ML estimates for materials that may not exist.

cubic Rh₃Hg (Pm3̄m); ML-DFT (r2SCAN); bulk modulus: 208 GPa
TaVCo2Si2 (Pmn21); ML-DFT (r2SCAN); bulk modulus: 228 GPa